Learned estimates of DFT results for possibly hypothetical materials.

We ran ML-r2SCAN+rVV10 shifted to the HSE06 gap on the cesium cadmium titanium sulfide Cs2CdTiS4 [#70] and found that its index of refraction n for 589 nm light is 2.14. When Na2Li4Fe3F15 [P21/c] is calculated with ML-r2SCAN+U shifted to the HSE06 gap, the index of refraction n for 589 nm light is 1.49. We ran ML-r2SCAN shifted to the HSE06 gap on MgZnSi2P4 [I-4] and found that its index of refraction n for 589 nm light is 3.19. When C26F32I2N4NiO2 [#2] is calculated with ML-r2SCAN+rVV10 shifted to the HSE06 gap, the index of refraction n for 589 nm light is 1.68. We ran ML-r2SCAN shifted to the HSE06 gap on La2MgSi2PoO10 [#148] and found that its index of refraction n for 589 nm light is 2.02. We ran ML-r2SCAN shifted to the HSE06 gap on Rb3MgB5O10 [P21/c] and found that its index of refraction n for 589 nm light is 1.55. When B14F10N4O3 [#2] is calculated with ML-r2SCAN+rVV10 shifted to the HSE06 gap, the index of refraction n for 589 nm light is 1.69. When CaBiZnVO6 [#4] is calculated with ML-r2SCAN shifted to the HSE06 gap, the index of refraction n for 589 nm light is 2.31. When FrRb2MgF5 [Immm] is calculated with ML-r2SCAN shifted to the HSE06 gap, the index of refraction n for 589 nm light is 1.49. When the cesium zinc tungsten oxide Cs2Zn4W6O17 [#186] is calculated with ML-r2SCAN shifted to the HSE06 gap, the index of refraction n for 589 nm light is 2.39. When Fr4Cs3RbV8Cl32 [#12] is calculated with ML-r2SCAN+U+rVV10 shifted to the HSE06 gap, the index of refraction n for 589 nm light is 1.84. We ran ML-r2SCAN+U shifted to the HSE06 gap on the lead samarium copper oxide Pb5Sm8Cu4O21 [#87] and found that its index of refraction n for 589 nm light is 2.36. When CsRbAu2I8O24 [#79] is calculated with ML-r2SCAN shifted to the HSE06 gap, the index of refraction n for 589 nm light is 2.09. When the potassium sodium nickel fluoride K2Na3NiF8 [#65] is calculated with ML-r2SCAN+U shifted to the HSE06 gap, the index of refraction n for 589 nm light is 1.45. We ran ML-r2SCAN+rVV10 shifted to the HSE06 gap on the calcium uranium iodide Ca4UI5 [#69] and found that its index of refraction n for 589 nm light is 2.24. When Li2SrGeO4 [#152] is calculated with ML-r2SCAN shifted to the HSE06 gap, the index of refraction n for 589 nm light is 1.73. We ran ML-r2SCAN shifted to the HSE06 gap on (H3O)KCrO4 [#33] and found that its index of refraction n for 589 nm light is 1.82. We ran ML-r2SCAN+U shifted to the HSE06 gap on MnPtTiO6 [P-31c] and found that its index of refraction n for 589 nm light is 3.35. When Li2Tl2Br7F [#1] is calculated with ML-r2SCAN+rVV10 shifted to the HSE06 gap, the index of refraction n for 589 nm light is 2.19. When CsCrP2Se7 [#5] is calculated with ML-r2SCAN+rVV10 shifted to the HSE06 gap, the index of refraction n for 589 nm light is 2.77. We ran ML-r2SCAN+U+rVV10 shifted to the HSE06 gap on the francium thallium vanadium bromide FrTlVBr6 [#149] and found that its index of refraction n for 589 nm light is 1.95. When SrPoO3 [#21] is calculated with ML-r2SCAN shifted to the HSE06 gap, the index of refraction n for 589 nm light is 2.25. We ran ML-r2SCAN shifted to the HSE06 gap on LiSr2VN3F [#61] and found that its index of refraction n for 589 nm light is 2.38. When Na7Nb4AgS22 [Pc] is calculated with ML-r2SCAN+rVV10 shifted to the HSE06 gap, the index of refraction n for 589 nm light is 2.72. When Na6BeHg4Cl4F12 [#43] is calculated with ML-r2SCAN shifted to the HSE06 gap, the index of refraction n for 589 nm light is 1.67. We ran ML-r2SCAN+U shifted to the HSE06 gap on the lanthanum cobalt oxide La3CoO7 [#40] and found that its index of refraction n for 589 nm light is 2.71. We ran ML-r2SCAN+rVV10 shifted to the HSE06 gap on C4H8Cd3Cl6O10S2 [#14] and found that its index of refraction n for 589 nm light is 1.70. When TmI3 [R-3] is calculated with ML-r2SCAN shifted to the HSE06 gap with spin–orbit coupling, the index of refraction n for 589 nm light is 2.19. When GeS2 [#122] is calculated with ML-r2SCAN+rVV10 shifted to the HSE06 gap, the index of refraction n for 589 nm light is 2.45. We ran ML-r2SCAN shifted to the HSE06 gap on Pa(SO4)2Br [#164] and found that its index of refraction n for 589 nm light is 2.15. When C7H4CaN4O3 [#4] is calculated with ML-r2SCAN+rVV10 shifted to the HSE06 gap, the index of refraction n for 589 nm light is 1.83. When AgYVWO6 [#86] is calculated with ML-r2SCAN+U, the index of refraction n for 589 nm light is 2.45.